Surrogate-model predictions

Formula, Symmetry, System, Functional, Remark, Result
bixbyite Sc2O3, Ia-3, "diffusion of interstitial Fe, q = +3", ML-DFT-r2SCAN, -, migration barrier 1.51 eV
ZnSe, -, "diffusion of interstitial Pd, q = 0", ML-DFT-HSE06, -, migration barrier 0.43 eV
fluorite-type CaF2, Fm-3m, "Ge–vacancy pair moving on the Ca sublattice, q = 0", surrogate DFT-HSE06, -, migration barrier 1.99 eV
monoclinic HfO2, P21/c, vacancy of Hf next to interstitial Cr, estimated DFT-HSE06, -, binding energy (positive if they attract) (v_Hf(-1) + Cr_i(+3) → v_Hf–Cr_i(+2)) 4.66 eV
zinc-blende SiGe, F-43m, "Al on Ge's site next to F on Si's site, an ordered alloy", estimated DFT-HSE06, shallow levels aren't counted, transition level above valence band (0/-1) 0.97 eV
α-quartz SiO2, P3221, "diffusion of interstitial Ga, q = -1", ML-DFT-HSE06, -, migration barrier 0.8 eV
monoclinic ZrO2, P21/c, pair made of Ba at the Zr position and Y at the Zr position, ML-predicted DFT-HSE06, shallow levels aren't counted, transition level above valence band (+2/+1) 0.31 eV
sinoite (Si2N2O), -, pair made of Ni at the Si position and an O vacancy defect, ML-predicted DFT-HSE06, -, binding energy (positive if they attract) (Ni_Si(-2) + v_O(0) → Ni_Si–v_O(-2)) 1.34 eV